# Neural-network predictions for materials that may not exist (not first-principles results)

## Rh₂Hg₃Ga₁₃Er₂Y₄ (Amm2, no. 38)
ML-r²SCAN results
interband part of Im ε(ω) at a photon energy of 1.5 eV: 31.6

## Zn₃Pt₂Bi (P6/mmm, no. 191)
ML-r²SCAN results
interband part of Im ε(ω) at a photon energy of 1.5 eV: 20.4

## Fe2Sn3Ge5P3Se2 (P-3m1)
ML-r²SCAN results
interband part of Im ε(ω) at a photon energy of 1.5 eV: 14.2

## Cu₃BaGe₂ (Fd3̄m, no. 227)
ML-r²SCAN results
interband part of Im ε(ω) at a photon energy of 1.5 eV: 17.6

## ReNi₂Nb (Fm3̄m, no. 225)
ML-r²SCAN results
interband part of Im ε(ω) at a photon energy of 1.5 eV: 32.2

## Y₈NbP₁₆Ru₇ (R3m, no. 160)
ML-r²SCAN results
interband part of Im ε(ω) at a photon energy of 1.5 eV: 17.9

## Pd₃₅Hf₇Te₁₂ (I4/mmm, no. 139)
ML-r²SCAN results
interband part of Im ε(ω) at a photon energy of 1.5 eV: 19.5

## Au₄Pt₅Ag₆Sr₂₀ (C2/m, no. 12)
ML-r²SCAN results
interband part of Im ε(ω) at a photon energy of 1.5 eV: 17.6